Estimates for ideal, clean interfaces

NiMnSb (110) on top of boron arsenide (110) by estimated r2SCAN+rVV10 (remark: this method failed a lab check: work of separation) → ideal work of separation (W_sep) 1.62 J/m2